Estimated by a model fitted to DFT

Formula, Space group, Case, Theory, Result
4H-SiC, -, "extra, interstitial F atom beside a Pt_C substitution", estimated HSE06, binding energy evaluated at the valence band's top 1.16 eV
wurtzite GaN, -, Zn at a site normally held by Ga next to one Na atom in place of a host Ga atom, surrogate HSE06, binding energy of the pair in charge state +1 1.07 eV
zinc-blende GaP, F-43m, single Fe interstitial and the V_P defect on neighbouring sites, estimated HSE06, energy released by the reaction v_P(-2) + Fe_i(0) → v_P–Fe_i(-2) 1.68 eV
rutile SnO2, -, 1NN complex of a single Ca atom replacing Sn with a single Al atom replacing Sn, ML-estimated HSE06, neutral binding energy 1.18 eV
diamond (C), -, complex of O replacing a C atom and Zr at a C site, ML-HSE06, binding energy (attraction positive) for O_C(0) + Zr_C(0) → O_C–Zr_C(0) 3.79 eV
bixbyite In2O3, -, nearest-neighbor pair of a H_i interstitial and Si substituting for In, ML-predicted HSE06, binding energy (positive if they attract) (Si_In(+1) + H_i(+1) → Si_In–H_i(+2)) 0.3 eV
cubic BN, -, Na on B's site next to interstitial Mn, ML-HSE06, neutral-state association energy 7.15 eV
zinc-blende GaAs, -, extra Li atom between lattice sites next to one Be atom in an interstitial position, surrogate HSE06, pair binding energy (Be_i(+2) + Li_i(+1) → Be_i–Li_i(+3)) -0.57 eV